These notes report only estimates from a machine-learned model of what the named methods would give, not calculations or measurements. Some random noise has been added.

With ML-predicted r2SCAN, the interfacial dopant segregation energy for an interstitial Zn atom sitting between the MoSi2 film and the Ge(111) surface (remark: an idealized interface) is -1.8 eV.
For the segregation energy (best interface site versus semiconductor bulk, negative values favour pile-up) of W (bcc) on SiGe(110) with substitutional S at the interface (remark: an idealized interface), ML-predicted r2SCAN yields about -2.0 eV.
ML-predicted r2SCAN dopant segregation energy (positive if the dopant prefers the semiconductor interior to every interface site) for the amorphous CaO/Si(001) interface with the Cr interstitial (remark: an idealized interface; a learned potential made the glass): 0.1 eV.
Property: dopant segregation energy; system: one vanadium atom in an interstitial position at the plane of contact between Zr2Cu (relaxed from COD 1524981) and Si(001) (remark: an idealized interface); ML-predicted r2SCAN value: about -1.48 eV.
Density functional theory with ML-predicted r2SCAN puts the segregation energy (dopant energy at the best interface site minus that inside the semiconductor) for the Ru_i defect sitting between the CoSi film and the SiGe(001) surface (remark: an idealized interface) at about -2.87 eV.
Density functional theory with ML-predicted r2SCAN puts the interface segregation energy for a single Nb interstitial at the buried interface of Ba-covered Si(001) (remark: an idealized interface) at about -0.9 eV.
In the case of the Ti3Rh5/Si(111) heterointerface hosting one Sb atom in place of a host Si atom (remark: an idealized interface), the interfacial segregation energy from ML-predicted r2SCAN is -0.8 eV.
